# Output of a DFT surrogate for materials that may not exist (not first-principles results)

ML-HSE06 hybrid DFT run on nickel zinc iron oxide (Ni14ZnFeO16) (P4/mmm) finished: predicted band gap = 2.7 eV
ML-r2SCAN meta-GGA run on Cs3NaO15PaS6 (P2_12_12_1), neutral Vac_S defect, S-rich finished: formation energy = 0.2 eV
ML-r2SCAN meta-GGA run on SnTa deposited on a-HfO2 (remark: a learned potential made the glass) finished: unrelaxed work of separation = 0.5 J/m²
ML-r2SCAN meta-GGA run on K2Li2O7P2 (C2/c) finished: static dielectric constant = 6.4
ML-r2SCAN meta-GGA run on ZnBi4O9 (P2/c), (100) surface finished: ionization energy = 5.9 eV
ML-r2SCAN+rVV10 run on ordered AgTe0.5S1.5 (Cmc2_1), neutral Vac_Ag defect, Ag-rich finished: formation energy = 0.8 eV
ML-HSE06 with spin–orbit coupling run on Al0.5Ga0.5P–Al0.1875Ga0.8125P heterointerface grown on GaAs(001) (remark: this method failed a lab check) finished: electron barrier from the first layer into the second = 0.1 eV
ML-r2SCAN meta-GGA run on Cu2GeS3SeZn(221) slab (Cm) finished: surface energy = 0.5 J/m2
ML-HSE06 hybrid DFT run on ZnBeMo2N4 (R3m) finished: predicted band gap = 1.1 eV
ML-r2SCAN+rVV10 run on glassy 57SiO2·11.7Y2O3·17.9HfO2·13.4TiO2 (remark: a learned potential made the glass) finished: density = 4.2 g/cm³
ML-r2SCAN+rVV10 run on Ge3Mn3N3O7Pb6 (P3m1) finished: shear modulus = 24 GPa
ML-r2SCAN meta-GGA run on glassy 88.3WO3·11.7La2O3 (remark: a learned potential made the glass) finished: static dielectric constant = 11